According to ML-r2SCAN, CdCu2SiTeS3 (space group P21) has a valence-band hole effective mass of 1.1 mₑ.
At the ML-r2SCAN level, Ba10Sr6P6O35 (space group P-43m) shows a valence-band hole effective mass of 10 mₑ.
According to ML-r2SCAN+rVV10, Ca5Ga2Sb6 (space group Pbam) has a valence-band hole effective mass of 0.4 mₑ.
According to ML-r2SCAN+rVV10, IrCdKCl6 (space group P312) has a valence-band hole effective mass of 7 mₑ.
According to ML-r2SCAN, VAg2LiO4 (space group I-4) has a valence-band hole effective mass of 3.2 mₑ.
According to ML-r2SCAN+rVV10, Ga14Se19 (space group C2/m) has a valence-band hole effective mass of 1.9 mₑ.
According to ML-r2SCAN+rVV10, (NH4)2GeF6 (space group P-3m1) has a valence-band hole effective mass of 11 mₑ.
According to ML-r2SCAN+rVV10, K15Na3Sc2H2Se3O10 (space group P4/mmm) has a valence-band hole effective mass of 7 mₑ.
According to ML-r2SCAN, AlLiSi2N4 (space group Pbca) has a valence-band hole effective mass of 2.3 mₑ.
According to ML-r2SCAN, IrAg3F7 (space group R-3m) has a valence-band hole effective mass of 6 mₑ.
According to ML-r2SCAN+rVV10, K2Gd2H3C5O15 (space group C2/c) has a valence-band hole effective mass of 14 mₑ.
At the ML-r2SCAN+U level, CuZnVO4 (space group Imma) shows a valence-band hole effective mass of 3 mₑ.